# A fitted model's guesses for real and hypothetical materials

ML-r²SCAN+rVV10 gives the (111) surface of CrPt (space group Pmma) a surface formation energy of 2.52 J/m^2. ML-r²SCAN+rVV10 predicts that the ZrC (100)/single-layer WSSe (Se side down) contact has an unrelaxed W_sep of 0.48 J/m^2. ML-r²SCAN+rVV10 with HSE06 band edges predicts that Si on As's site in BaAs2 (space group Pc) (remark: further charges may be stable) has an acceptor level (0/−) above Ev of 0.34 eV. ML-r2SCAN gives a neutral Cu vacancy in TaCuPt (space group Ama2) (Cu-rich) a ΔEf of 1.24 eV. ML-r²SCAN+rVV10 predicts that Nb₄H₄MnN₂O₁₀Fe₄ (space group P2₁/m) has a valence-band hole effective mass of 13.8 m_0. ML-r2SCAN gives Rh₇GaBa₈F₄₀ (space group P1̄) an estimated band gap Eg of 1.04 eV. ML-HSE06 + SOC gives the Al₀.₇₅Ga₀.₂₅As₀.₃₇₅P₀.₄₃₇₅Sb₀.₁₈₇₅/Zn₀.₆₂₅Hg₀.₃₇₅Se heterojunction (substrate: Si₀.₁₂₅Ge₀.₈₇₅(110)) (remark: this method failed a lab check) an electron barrier from Al₀.₇₅Ga₀.₂₅As₀.₃₇₅P₀.₄₃₇₅Sb₀.₁₈₇₅ into Hg₀.₃₇₅Zn₀.₆₂₅Se of -0.78 eV. ML-r2SCAN predicts that La3Pr3Mg3NbZn12Pb3 (space group Pmmn) has an ωp of 2.39 eV. ML-r²SCAN+rVV10 with HSE06 band edges gives a film of hexagonal HfB₂ (101̄1) on tetragonal InGaSb₂ (112) [zincblende (110)], lattice match 3 (remark: this method failed a lab check) a ΦBn of -0.09 eV. ML-r2SCAN gives zircon-type holmium orthovanadate a mean κ_lat at 300 K with no phonon–isotope scattering (r2SCAN phonon BTE) of 8.2 W m⁻¹ K⁻¹. ML-r²SCAN with HSE06 band edges predicts that a N atom occupying a P lattice site in Zn₂GeP₄ (space group Pnma) (growth conditions most conducive to defect formation) (remark: further charges may be stable) has a formation energy ΔEf with the Fermi level at the center of the bandgap of 1.72 eV. ML-HSE06 gives GdRb₉Te₆ (space group I4/m) an optical dielectric constant of 3.69. ML-r²SCANh gives SnZnSr₉AsP₁₃ (space group P1̄) (remark: without LO-TO splitting) a top zone-centre optical mode of 419 1/cm. ML-r²SCAN+rVV10 predicts that hexagonal Zr₅Ge₃ (101̄0) with a monoclinic Ta₂O₅ (110) overlayer, lattice match 2 (remark: this method failed a lab check) has a work of separation per unit area of 2.83 J/m^2. ML-HSE06 gives the (100) surface of Pb2PdBr6 (space group P21/c) (from the bulk band edges) an ionization potential (IP) of 7.14 eV. ML-r²SCAN+rVV10 with HSE06 band edges predicts that a film of Heusler Co₂FeSi (110) on cubic AlP (100) (remark: this method failed a lab check) has a ΦBn of 0.97 eV. ML-r2SCAN predicts that an isolated Ti solute atom in Ir (iridium) (space group Im3̄m) has a heat of solution with respect to the pure elemental solute of -2.99 eV. ML-r²SCAN+U predicts that Sn₂Zn₄Mn₃SrSbO₁₈ (space group R3̄m) has a ΔHf of -1.88 eV per atom. ML-r2SCAN predicts that TcCs₃F₇ (space group P4/mbm) has an estimated band gap Eg of 2.64 eV. ML-r2SCAN predicts that Pt₄Sc₇Y₄La₄ (space group Imma) has an ωp of 1.70 eV. ML-r²SCAN+rVV10 gives BaSc3Se5 (space group P4mm) an ωp of 2.19 eV. ML-r2SCAN predicts that Y2S3 (space group C2/m) has a static dielectric constant ε0 of 16.1. ML-r²SCAN with HSE06's shift gives amorphous SiO₂-B₂O₃-Al₂O₃ (molar ratio 75.8:13:11.2) (remark: a learned potential made the glass; this method failed a lab check) an estimated Eg (Tauc) of 7.31 eV. ML-r²SCAN+rVV10 gives amorphous Si₄₅H₂₈Ti₂₇ (density 2.618 g/cm³) (remark: a learned potential made the glass) a formation energy per atom of -0.02 eV per atom.